Estimates for ideal, clean interfaces

P42/mnm CrO2(110) on P-3m1 Ti2O(10-10) / estimated r²SCAN+rVV10 / W_sep: 5.3 J/m2
iridium (100) (Fm-3m) on a rhenium (0001) (P63/mmc) substrate / estimated r²SCAN+rVV10 / W_sep: 6.2 J/m2
scandium monosilicide (010) (Cmcm) on an actinium dihydride (111) (Fm-3m) substrate / estimated r²SCAN+rVV10 / W_sep: 1.4 J/m2
Im-3m Ta(110) on Cmcm CaAg(001) / estimated r²SCAN+rVV10 / W_sep: 2.2 J/m2
Ti2GaN (0001) (P63/mmc) on a Nb3Pt (110) (Pm-3n) substrate / estimated r²SCAN+rVV10 / W_sep: 5.1 J/m2
antimony (0001) (R-3m) on a potassium (110) (Im-3m) substrate / estimated r²SCAN+rVV10 / W_sep: 0.7 J/m2
technetium (10-11) (P63/mmc) on a gadolinium aluminate (001) (Pnma) substrate / estimated r²SCAN+rVV10 (remark: this method failed a lab check: work of separation) / W_sep: 2.1 J/m2
Pd3Te2 (010) (Cmcm) on a neodymium metaborate (10-1) (C2/c) substrate / estimated r²SCAN+rVV10 (remark: this method failed a lab check: work of separation) / W_sep: 0.6 J/m2
thallium hexachloroplatinate (100) (Fm-3m) on a boron arsenate (100) (I-4) substrate / estimated r²SCAN+rVV10 / W_sep: 0.2 J/m2
Cr(110) on ZnGa2O4(001) (spinel structure) / estimated r²SCAN+rVV10 (remark: this method failed a lab check: a work of adhesion's change between two substrates) / W_sep: 1.9 J/m2
I41md NbP(101) on P42/nmc Nb4O5(201) / estimated r²SCAN+rVV10 / W_sep: 2.3 J/m2
tellurium (10-10) (P3121) on a Cu2CdSiTe4 (103) (I-42m) substrate / estimated r²SCAN+rVV10 / W_sep: 0.3 J/m2
lead (001) on top of matlockite-type bismuth oxychloride (001) / estimated r²SCAN+rVV10 (remark: this method failed a lab check: a work of adhesion's change between two substrates) / W_sep: 0.3 J/m2
P6/mmm YB2(10-11) on Pm-3n V3Si(110) / estimated r²SCAN+rVV10 / W_sep: 3.7 J/m2
lanthanum (0001) (P63/mmc) on an indium (101) (I4/mmm) substrate / estimated r²SCAN+rVV10 / W_sep: 2.1 J/m2
P-1 Te3SeO8(001) on F-43m CdS(110) / estimated r²SCAN+rVV10 / W_sep: 0.2 J/m2